# Neural-network predictions for materials that may not exist

compound; space group; system; functional; activation energy for migration [eV]
Ga2MgN4Si; I-42m, tetragonal; magnesium interstitial migration, ion charge: 2, path: the easiest; ML-r2SCAN on a learned potential's paths; 1.3